Surrogate-model predictions

ML-predicted HSE06 gives an extra, interstitial nitrogen atom beside a calcium atom occupying a gallium site in wurtzite GaN a charge-conserving binding energy for Ca_Ga(0) + N_i(+1) → Ca_Ga–N_i(+1) of 1.38 eV.

surrogate HSE06 predicts that W substituting for Hf paired with a C_i interstitial in HfO2 (Pca21) has a binding energy (positive if they attract) (W_Hf(-2) + C_i(-2) → W_Hf–C_i(-4)) of 0.89 eV.

surrogate HSE06 gives the V_Ga-F_i pair in zinc-blende GaP (F-43m) a reaction energy gain for v_Ga(0) + F_i(0) → v_Ga–F_i(0) of 2.03 eV.

estimated HSE06 predicts that substitutional Sn on the Sr site paired with Al on the Sr sublattice at nearest-neighbour distance in tetragonal SrTiO3 has a binding energy (positive if they attract) (Al_Sr(+1) + Sn_Sr(+2) → Al_Sr–Sn_Sr(+3)) of 0.18 eV.

ML-estimated HSE06 predicts that one In atom in place of a host C atom and As on the C sublattice on neighbouring sites in 4H-SiC has a binding energy when E_F lies at the conduction band's bottom of 0.24 eV.

estimated HSE06 gives a complex of a single F atom replacing O and an interstitial Be atom at nearest-neighbour separation in beta-Ga2O3 (C2/m) a fixed-charge binding energy for F_O(+1) + Be_i(0) → F_O–Be_i(+1) of 0.26 eV.

ML-estimated HSE06 predicts that the Be-on-Zn substitution paired with Zn on the Ga sublattice at nearest-neighbour distance in crystalline InGaZnO4, with Ga and Zn ordered in rows has a binding energy at E_F = mid-gap of 0.07 eV.

surrogate HSE06 predicts that Ti on the Ga sublattice adjacent to a single Hf atom replacing Ga in zinc-blende GaAs has an energy gain upon Hf_Ga(+1) + Ti_Ga(+1) → Hf_Ga–Ti_Ga(+2) of -0.23 eV.

surrogate HSE06 gives the Mg_Ge substitutional defect and P occupying one Si site side by side in SiGe, ordered as zinc blende (the real alloy is random) a binding energy with pair and constituents neutral of 1.88 eV.

surrogate HSE06 gives the Ti-on-Ga substitution immediately neighbouring an interstitial H atom in zinc-blende GaSb a binding energy (positive if they attract) (Fermi level at mid-gap) of 0.54 eV.

ML-predicted HSE06 predicts that the P_Si-C_i pair in diamond cubic Si (Fd-3m) has a charge-conserving binding energy for P_Si(+1) + C_i(-1) + e⁻ → P_Si–C_i(-1) of 1.11 eV.

ML-HSE06 predicts that Zn on Si's site next to a vacancy of Si in α-quartz SiO2 has an energy released by the reaction Zn_Si(-2) + v_Si(-2) → Zn_Si–v_Si(-4) of -1.33 eV.